Estimated by a model fitted to DFT

compound  theory  remark  work per unit area to separate the interface into two free surfaces [J/m2]
6H SiC(0001)B/P-3m1 Mg3Nb6O11(0001)  ML-predicted r2SCAN+rVV10  -  2.49
Cmmm Ta5B6(010)/P213 PdGa(100)  ML-predicted r2SCAN+rVV10  -  3.34
Fm-3m Ca(110)/Fm-3m YP(100)  ML-predicted r2SCAN+rVV10  -  0.97
I-43m Pd16S7(110) on Pm-3m RbCaF3(110)  ML-predicted r2SCAN+rVV10  this method failed a lab check: work of separation  0.78